Estimates, from a fitted model

# ML-estimated linear thermal expansion coefficient [10⁻⁶/K]; ML-estimated formation enthalpy [eV/atom]
CNTaTi: 7.6 -1.27
Sn0.6Ge2.4N4: 4.5 -0.16
Ca2SiTi (Fm-3m): 14 -0.42
Ga3Ni0.8Co1.2O6.95: 9 -1.93
MgO8Pd3Sr: 9 -1.37
Mo0.99W0.01: 5.1 -0.03
Se8SnZr3: 13 -1.22
Er2Al3Cr4C3: 10 -0.39
GdO2 (Fm-3m): 11 -3.21
Tb0.05Tm0.95: 12 -0.09
Be0.2Mg0.8O (Fm-3m): 11 -3.10
Al1.73Ga0.27O3 (C2/m): 5.7 -3.31
YCo2Br2O9: 18 -1.16
F6H2KOP: 32 -2.47
EuFeNb2O8: 5.7 -2.84
YbMnSe3: 13 -1.33
O8RbW2Yb: 10 -2.76
AgH: 25 0.19
CsGeNbS5: 19 -0.98
FeNi2H6: 17 0.02
Ge4Mg2Si3: 11 -0.06
Ta2S5: 12 -1.01
K3TaS2Se2: 31 -1.35
MnNiS6Tb2: 14 -1.51